K2AgSbS4 [Pnn2], As on S's site; ML-HSE06 hybrid DFT (remark: further charges may be stable); (−/0) CTL above the VBM 1.2 eV